Surrogate-model predictions

Task: estimate the ML-HSE06 result for a nearest-neighbor pair of S substituting for O and a Br atom occupying an O site in wurtzite BeO (space group P63mc).
Answer: complex binding energy, Br_O(+1) + S_O(+2) → Br_O–S_O(+3) -0.59 eV

Task: estimate the estimated HSE06 result for an extra, interstitial carbon atom beside a vacancy on the scandium site in bixbyite Sc2O3.
Answer: Fermi-level-dependent binding energy at mid-gap 4.83 eV

Task: estimate the ML-predicted HSE06 result for the Al_Zr-Ba_Zr pair in monoclinic ZrO2 (space group P21/c).
Answer: binding energy (positive if they attract) (Al_Zr(-1) + Ba_Zr(0) → Al_Zr–Ba_Zr(-1)) 1.89 eV

Task: estimate the ML-HSE06 result for an interstitial O atom directly beside a single Al atom replacing Hf in monoclinic HfO2 (space group P21/c).
Answer: binding energy, neutral complex from neutral partners 1.27 eV

Q: What does ML-estimated HSE06 give for Mn substituting for Ti paired with the Ti vacancy in anatase TiO2?
A: The binding energy (attraction positive) for Mn_Ti(+1) + v_Ti(0) → Mn_Ti–v_Ti(+1) is 0.5 eV.

Q: What does surrogate HSE06 give for an extra Cr atom between lattice sites next to one Ga atom in place of a host Hf atom in HfZrO4 (space group Pc) (an ordered alloy)?
A: The binding energy (positive if they attract) (Ga_Hf(-1) + Cr_i(-2) → Ga_Hf–Cr_i(-3)) is 0.52 eV.

Task: estimate the ML-predicted HSE06 result for a copper atom at an interstitial site beside hafnium replacing an indium atom in bixbyite In2O3.
Answer: pair binding energy (Hf_In(+1) + Cu_i(+2) → Hf_In–Cu_i(+3)) -0.71 eV

Q: What does ML-HSE06 give for a nearest-neighbor pair of Sb substituting for Al and substitutional Be on the Al sublattice in α-Al2O3?
A: The stabilization energy of the pair in Be_Al(0) + Sb_Al(+2) → Be_Al–Sb_Al(+2) is 0.45 eV.